Surrogate-model predictions

| crystal | system | method | result |
|---|---|---|---|
| wurtzite GaN | complex of Si at a site normally held by Ga and the V_Ga defect at nearest-neighbour separation | surrogate HSE06 | binding energy of the pair in charge state -1 1.23 eV |
| zinc-blende SiC | Be at a site normally held by Si adjacent to one Zn atom in place of a host C atom | ML-predicted HSE06 | binding energy (attraction positive) for Be_Si(0) + Zn_C(+1) → Be_Si–Zn_C(+1) 2.93 eV |
| monoclinic HfO2 | Lu_Hf-Mo_Hf complex | surrogate HSE06 | binding energy (positive if they attract) (Fermi level at the conduction band's bottom) -0.44 eV |